Estimated by a model fitted to DFT

ML-r2SCAN predicts that W migration by the vacancy mechanism in TaN (P-6m2) (WC-type, on N's site, paired with a vacancy of N) has a migration barrier of 4.93 eV. ML-predicted r2SCAN gives Au hopping between interstitial positions in gallium monophosphide (charge state +1) a migration barrier of 0.52 eV. ML-estimated r2SCAN gives Ca hopping between interstitial positions in 4H-carborundum (charge state +2) a migration barrier of 2.44 eV. surrogate HSE06 predicts that Au migration by the interstitial mechanism in YOF (R-3m) (rhombohedral, charge +2) has a migration barrier of 1.64 eV. ML-predicted HSE06 gives Sb hopping between interstitial positions in zircon-type ZrSiO4 (charge state 0) a migration barrier of 0.44 eV. ML-predicted r2SCAN predicts that W hopping between interstitial positions in ordered crystalline indium gallium zinc oxide (charge state +3) has a migration barrier of 1.19 eV. estimated r2SCAN predicts that the Pd–vacancy pair moving on the Ta sublattice in rock-salt tantalum(IV) carbide has a migration barrier of 4.07 eV. surrogate r2SCAN predicts that Cd migration by the vacancy mechanism in Mo (Im-3m) (bcc, on Mo's site, paired with a vacancy of Mo) has a migration barrier of 1.59 eV. estimated r2SCAN gives Pd hopping between interstitial positions in gallium monoarsenide (charge state +1) a migration barrier of 0.29 eV. estimated r2SCAN gives Zr hopping between interstitial positions in zinc telluride (charge state +2) a migration barrier of 1.42 eV. estimated HSE06 gives Au migration by the interstitial mechanism in GaN (P63mc) (wurtzite, charge -1) a migration barrier of 0.94 eV. estimated HSE06 gives Fe hopping between interstitial positions in bulk 2H-tungsten(IV) selenide (charge state +1) a migration barrier of 0.84 eV.